Estimated by a model fitted to DFT

The Nb-on-Zr substitution and the Se-on-O substitution side by side in monoclinic ZrO2 was studied in ML-HSE06, where its binding energy at E_F = the conduction band's bottom equals 0.45 eV.
Substitutional C on the O sublattice paired with Li on the Y site in bixbyite Y2O3 was studied in ML-predicted HSE06, where its pair binding energy at total charge +2 equals 4.31 eV.
Within ML-estimated HSE06, the first-neighbour pair formed by the Si monovacancy and the La_Zr substitutional defect in zircon, ZrSiO4 (remark: shallow levels aren't counted) is found to have a -1/-2 level below the conduction band minimum of 3.88 eV.
A complex of Cl at a site normally held by C and K at a site normally held by C at nearest-neighbour separation in 4H-SiC was studied in ML-predicted HSE06 (remark: shallow levels aren't counted), where its position of the +5/+4 level above the VBM equals 0 eV.
Within ML-HSE06, the nearest-neighbour configuration of N occupying one Ge site and Co at an interstitial site in diamond-cubic Ge in Fd-3m is found to have a binding energy at E_F = the conduction band's bottom of 1.14 eV.
Within ML-estimated HSE06, the Se_O-Zn_i complex in wurtzite ZnO is found to have a complex binding energy, Se_O(0) + Zn_i(+2) → Se_O–Zn_i(+2) of 0.29 eV.
F_int [-1] in TiO2 (rutile) was studied in ML-r2SCAN, where its hopping barrier for long-range diffusion equals 0.36 eV.
A nearest-neighbor pair of a Li atom occupying an Al site and a Ga_Al substitution in α-Al2O3 in R-3c was studied in surrogate HSE06, where its binding energy of the 0 complex equals 0.09 eV.